Machine-learning estimates, not calculations

According to surrogate r2SCAN+rVV10, Fm-3m SrPo(100) on R-3m LiCoO2(0001) has a work of separation of 0.91 J/m². According to surrogate r2SCAN+rVV10, F-43m BP(100) on I4/mmm Ca4P2O(001) has a work of separation of 2.66 J/m². According to surrogate r2SCAN+rVV10, the Si3N4(0001) (β-silicon nitride structure)–Au(001) interface (remark: this method failed its lab check) has a work of separation of 1.08 J/m². According to surrogate r2SCAN+rVV10, a film of triclinic CaGe2O5(010) on hexagonal BN(0001) has a work of separation of 0.27 J/m². At the surrogate r2SCAN+rVV10 level, Pm-3n V3Sb(100) on P21212 Pd7Se4(010) shows a work of separation of 3.44 J/m². At the surrogate r2SCAN+rVV10 level, I4/m Zr5Te4(100) on Fd-3m YPt2(110) shows a work of separation of 1.43 J/m². According to surrogate r2SCAN+rVV10, a film of tetragonal Zr2Si(101) on α-Ga(111) has a work of separation of 3.14 J/m². According to surrogate r2SCAN+rVV10, a film of B2 YAg(100) on orthorhombic SrNbO3(010) has a work of separation of 2.21 J/m². At the surrogate r2SCAN+rVV10 level, a film of orthorhombic Rb2Se3(110) on cubic GaAs(111)B shows a work of separation of 0.62 J/m². At the surrogate r2SCAN+rVV10 level, Sr(001) on MoB(110) (α-MoB structure) (remark: this method has passed no lab check, and failed one on pairs that react) shows a work of separation of 1.94 J/m². According to surrogate r2SCAN+rVV10, P-3m1 HfSe2(0001) on P-3m1 MgBr2(0001) has a work of separation of 0.22 J/m². At the surrogate r2SCAN+rVV10 level, the Mo-terminated MoB2(0001) (rhombohedral MoB2 structure)–Y(0001) interface (remark: this method has passed no lab check, and failed one on pairs that react) shows a work of separation of 3.25 J/m².